Surrogate-model predictions

fcc Pt(100)/cubic TiRu(100) stack by surrogate r²SCAN+rVV10 => work of separation (WoS) 6.5 J/m²
rock-salt ThSe(100)/tetragonal LaCuOS(001) stack by surrogate r²SCAN+rVV10 (remark: this method failed a lab check: work of separation) => work of separation (WoS) 1.3 J/m²
tetragonal CuAl2(110)/rhombohedral Ni3Se2(10-11) stack by surrogate r²SCAN+rVV10 => work of separation (WoS) 1.8 J/m²
cubic Ba3SnO(111)/fluorite CaF2(111) stack by surrogate r²SCAN+rVV10 (remark: this method failed a lab check: work of separation) => work of separation (WoS) 0.7 J/m²
P63/mmc WSe2(0001) on Cmcm CsCuO(110) by surrogate r²SCAN+rVV10 => work of separation (WoS) 0.3 J/m²
Ce(001) on CaTiO3(100) (orthorhombic perovskite structure) by surrogate r²SCAN+rVV10 (remark: this method failed a lab check: a work of adhesion's change between two substrates) => interfacial cleavage energy 2 J/m²
cubic VH2(110)/tetragonal W2B(211) stack by surrogate r²SCAN+rVV10 => work of separation (WoS) 4.3 J/m²
OsO2(110)–V(110) interface by surrogate r²SCAN+rVV10 (remark: this method has passed no lab check, and failed one on pairs that react) => interfacial cleavage energy 5.2 J/m²
hexagonal ScB2(11-20)/ferroelectric orthorhombic HfO2(100) stack by surrogate r²SCAN+rVV10 (remark: this method failed a lab check: work of separation) => work of separation (WoS) 2 J/m²
NaCl(110)–Sr(001) interface by surrogate r²SCAN+rVV10 (remark: this method failed a lab check: a work of adhesion's change between two substrates) => interfacial cleavage energy 0.4 J/m²
MoB2(01−12)–Sr(111) interface by surrogate r²SCAN+rVV10 (remark: this method has passed no lab check, and failed one on pairs that react) => interfacial cleavage energy 2.4 J/m²
cubic YH2(111)/hexagonal WC(11-20) stack by surrogate r²SCAN+rVV10 => work of separation (WoS) 2.6 J/m²
P4/mmm CuAu(110) on Pm-3m KTaO3(100) by surrogate r²SCAN+rVV10 (remark: this method failed a lab check: work of separation) => work of separation (WoS) 0.5 J/m²
pyrite-type PdAs2(110)/hexagonal Hf2S(0001) stack by surrogate r²SCAN+rVV10 => work of separation (WoS) 3.6 J/m²
tetragonal NbPd3(001)/rock-salt PaAs(100) stack by surrogate r²SCAN+rVV10 => work of separation (WoS) 3.8 J/m²
rhombohedral NaYS2(10-14)/tetragonal LiOH(001) stack by surrogate r²SCAN+rVV10 => work of separation (WoS) 0.5 J/m²
tetragonal BaTe3(001)/stannite Ag2ZnSnS4(001) stack by surrogate r²SCAN+rVV10 => work of separation (WoS) 0.4 J/m²
orthorhombic Zr2Se(100)/α-Pt2Si(101) stack by surrogate r²SCAN+rVV10 => work of separation (WoS) 2.2 J/m²
bcc W(110)/tetragonal WSi2(101) stack by surrogate r²SCAN+rVV10 => work of separation (WoS) 4.6 J/m²
hexagonal WN(10-10)/cubic CaS(100) stack by surrogate r²SCAN+rVV10 (remark: this method failed a lab check: work of separation) => work of separation (WoS) 0.5 J/m²
Fm-3m SrS(100) on Pnnm In4Se3(010) by surrogate r²SCAN+rVV10 => work of separation (WoS) 0.3 J/m²
Pnnm RuSb2(110) on P42/mnm MgSb2O6(001) by surrogate r²SCAN+rVV10 => work of separation (WoS) 1.7 J/m²
cubic RuAl(111)/hexagonal LaGa2(0001) stack by surrogate r²SCAN+rVV10 => work of separation (WoS) 4.9 J/m²
cubic Ir(111)/cubic Ca3BiN(100) stack by surrogate r²SCAN+rVV10 (remark: this method failed a lab check: work of separation) => work of separation (WoS) 2 J/m²
hexagonal Hf(10-11)/cubic AgBr(100) stack by surrogate r²SCAN+rVV10 (remark: this method failed a lab check: work of separation) => work of separation (WoS) 2.3 J/m²
orthorhombic SrRuO3(010)/tetragonal CuAu(101) stack by surrogate r²SCAN+rVV10 => work of separation (WoS) 1.8 J/m²
tetragonal Ti2N(110)/orthorhombic Ag3Sn(100) stack by surrogate r²SCAN+rVV10 => work of separation (WoS) 3.1 J/m²
P63/mmc Ta2AlC(0001) on Pnma Pt2Ge3(100) by surrogate r²SCAN+rVV10 => work of separation (WoS) 4.1 J/m²
Pbam Y4C5(100) on Pnma Pt3Ge2(001) by surrogate r²SCAN+rVV10 => work of separation (WoS) 2.4 J/m²
BaSO4(100)–CuAu(101) interface by surrogate r²SCAN+rVV10 (remark: this method failed a lab check: a work of adhesion's change between two substrates) => interfacial cleavage energy 0.5 J/m²
I4/mmm Na2HgO2(110) on I4/mmm Ba4As2O(110) by surrogate r²SCAN+rVV10 => work of separation (WoS) 0.5 J/m²
hexagonal Ru(10-10)/rock-salt CdO(100) stack by surrogate r²SCAN+rVV10 (remark: this method failed a lab check: work of separation) => work of separation (WoS) 1.9 J/m²